# Learned estimates of DFT results for known or invented materials (not calculations)

SrY2O2 (space group I4/mmm), (103) surface by ML-r2SCAN+rVV10 → work function φ 2.89 eV
RbPrB12 (space group Fm-3m), (221) surface by ML-r2SCAN → work function φ 3.86 eV
zirconium tantalum nitride (ZrTa<sub>2</sub>N<sub>4</sub>) (space group Cmcm), (100) slab by ML-r2SCAN → work function φ 3.67 eV
NbAl2C3 (space group R-3m), (0001) surface by ML-r2SCAN+rVV10 → work function φ 4.62 eV
Al-Cu-Sn compound Al<sub>5</sub>CuSn<sub>3</sub> (space group P6<sub>3</sub>/mcm), (11-22) slab by ML-r2SCAN → work function φ 4.20 eV
La-Hf-Pd compound La<sub>2</sub>HfPd<sub>9</sub> (space group P4/mmm), (001) slab by ML-r2SCAN → work function φ 3.69 eV
manganese titanium sulfide (MnTi<sub>6</sub>S<sub>12</sub>) (space group C2/m), (111) slab by ML-r2SCAN → work function φ 5.11 eV
Fe-Tc compound Fe<sub>4</sub>Tc<sub>3</sub> (space group C2/m), (131) slab by ML-r2SCAN → work function φ 4.77 eV